These notes report only estimates from a machine-learned model of what the named methods would give, not calculations or measurements. Some random noise has been added.

The ML-HSE06 value of the trap binding energy (last interstitial only, all species neutral, positive if trapped) for the Sc interstitial trapped by the vacancy-dopant cluster Al3V in Si is 2.0 eV.
Applied to an overlayer of Cu(001) on YOF(0001) (rhombohedral oxyfluoride structure) with S at 10.7 atoms per nm² at the buried interface (remark: not checked against measurements), ML-r2SCAN gives the film-substrate work of separation (including relaxation, with the impurity remaining on the surface where it is more stable) as about 0.06 J/m².
The ML-r2SCAN result for the bulk-to-interface segregation energy of a single Zn interstitial at an interface site in the Os/Si(111) stack (remark: an idealized interface) is -1.5 eV.
For a system consisting of an extra Ni atom between lattice sites paired with an extra Cu atom between lattice sites at nearest-neighbour distance in Cu2O (Pn-3m), the ML-HSE06 neutral complex binding energy is 0.6 eV.
